La6Cr2Ga2Ni3Ge7 (space group P63/mmc) / ML-r2SCAN / second-order elastic constant C13: 49 GPa
monoclinic Sc4GeSeS2 (space group P2/m) / ML-r²SCAN+rVV10 / second-order elastic constant C13: 59 GPa